a-Co0.61Y0.22B0.17; ML-r2SCAN meta-GGA (remark: a learned potential made the glass); average coordination number Z 11.4
a-Zr0.67Co0.24Ta0.05B0.04; ML-r2SCAN meta-GGA (remark: a learned potential made the glass); average coordination number Z 12.3
non-crystalline Te0.62Bi0.3Ga0.08; ML-r2SCAN+rVV10 (remark: a learned potential made the glass); average coordination number Z 3.2
amorphous Si13Te51S36; ML-r2SCAN+rVV10 (remark: a learned potential made the glass); average coordination number Z 2.4
non-crystalline As0.35Ge0.24S0.22Te0.19; ML-r2SCAN+rVV10 (remark: a learned potential made the glass); average coordination number Z 2.8
a-Ti0.74Nb0.26; ML-r2SCAN meta-GGA (remark: a learned potential made the glass); average coordination number Z 12.2
amorphous Si13As4Se59Te24; ML-r2SCAN+rVV10 (remark: a learned potential made the glass); average coordination number Z 2.3
amorphous Si66H27N7 at 1.900 g/cm³; ML-r2SCAN+rVV10 (remark: a learned potential made the glass; the potential biases the coordination); average coordination number Z 3.9
non-crystalline Se0.53As0.26Sb0.21; ML-r2SCAN+rVV10 (remark: a learned potential made the glass); average coordination number Z 2.5
a-Zr-Al (25 at.% Al, balance Zr); ML-r2SCAN meta-GGA (remark: a learned potential made the glass); average coordination number Z 12.2
non-crystalline Se0.54Ba0.23S0.23; ML-r2SCAN+rVV10 (remark: a learned potential made the glass); average coordination number Z 3.6
non-crystalline Te0.58Se0.21Sb0.11As0.1; ML-r2SCAN+rVV10 (remark: a learned potential made the glass); average coordination number Z 2.4
non-crystalline Se0.64Ge0.16As0.13Ti0.07; ML-r2SCAN+rVV10 (remark: a learned potential made the glass); average coordination number Z 2.7
non-crystalline La0.53Ta0.24Se0.23; ML-r2SCAN+rVV10 (remark: a learned potential made the glass); average coordination number Z 10.1
amorphous Zr65Hf20Nb15; ML-r2SCAN meta-GGA (remark: a learned potential made the glass); average coordination number Z 12.3
a-Fe0.72Ti0.11P0.09Mo0.08; ML-r2SCAN meta-GGA (remark: a learned potential made the glass); average coordination number Z 12.5
non-crystalline S0.3Se0.27Ta0.27Bi0.16; ML-r2SCAN+rVV10 (remark: a learned potential made the glass); average coordination number Z 5.1
non-crystalline S0.78Si0.22; ML-r2SCAN+rVV10 (remark: a learned potential made the glass); average coordination number Z 2.5
non-crystalline Sb0.53Sn0.26Ga0.21; ML-r2SCAN+rVV10 (remark: a learned potential made the glass); average coordination number Z 4.2
amorphous Co52Fe18Ta20Nb10; ML-r2SCAN meta-GGA (remark: a learned potential made the glass); average coordination number Z 12.6
non-crystalline Al0.92H0.08 (3.118 g/cm3); ML-r2SCAN+rVV10 (remark: a learned potential made the glass; the potential biases the coordination); average coordination number Z 5.9
a-W0.55Co0.31Al0.09Zn0.05; ML-r2SCAN meta-GGA (remark: a learned potential made the glass); average coordination number Z 12.6
non-crystalline Te0.61Se0.39; ML-r2SCAN+rVV10 (remark: a learned potential made the glass); average coordination number Z 2.2
a-Cr0.85P0.12Ta0.03; ML-r2SCAN meta-GGA (remark: a learned potential made the glass); average coordination number Z 12.0